Cr on an AlN(10-10) substrate
functional: ML-r2SCAN with HSE06 band edges
remark: this method failed a lab check
n-type Schottky barrier: 2.66 eV

Ir19Al14P28 (space group I4/mmm), neutral Ir vacancy, Ir-rich
functional: ML-r2SCAN meta-GGA
ΔEf: -0.07 eV

Zr3Co6In2 (space group Im-3m)
functional: ML-r2SCAN meta-GGA
estimated energy gap: 0.00 eV

YZr5 (space group No. 72)
functional: ML-r2SCAN meta-GGA
plasma frequency: 2.92 eV

RuB2 on Si(001)
functional: ML-r2SCAN with HSE06 band edges
remark: this method failed a lab check
n-type Schottky barrier: 0.56 eV

Hf2N2S (space group P-3m1), Nb on Hf's site
functional: ML-r2SCAN with HSE06 band edges
remark: further charges may be stable
ε(0/1-) − Ev: 1.85 eV

LiZn8InTeSe9 (space group No. 2)
functional: ML-r2SCAN meta-GGA
conduction-band effective mass: 0.156 m₀

K2ZnZrSeS3 (space group Cm)
functional: ML-HSE06 hybrid DFT
estimated energy gap: 1.64 eV

Mg6SiSb2O13 (space group No. 2), Br_O center
functional: ML-r2SCAN with HSE06 band edges
remark: further charges may be stable
ε(1+/0) − Ev: 4.27 eV

Ni2ZnSi3 (space group No. 160)
functional: ML-r2SCAN meta-GGA
B0: 153 GPa

CsAu3S2 (space group P-3m1)
functional: ML-r2SCAN+rVV10
remark: without LO-TO splitting
highest phonon wavenumber at q = 0 (without LO–TO splitting): 347 cm⁻¹

Ga2Se5 (space group C2/m), (10-2) surface, from the bulk band edges
functional: ML-HSE06 hybrid DFT
E_vac − E_VBM: 5.74 eV

Ag2SnGeS4 (space group Pmn21), N on S's site
functional: ML-r2SCAN with HSE06 band edges
remark: further charges may be stable
ε(0/1-) − Ev: 0.34 eV

Pa3Mn9Nb12C14 (space group No. 8)
functional: ML-r2SCAN meta-GGA
shear modulus μ: 117 GPa

Sc6GaFeGe13Pd18 (space group No. 71)
functional: ML-r2SCAN meta-GGA
shear modulus μ: 46.0 GPa

InBi3Pd14Ru2(113) surface (space group No. 115)
functional: an ML model of the study of adsorption in HSE06+D4 (starting from r2SCAN's structures)
HSE06-D4 adsorption energy of CH3: 0.44 eV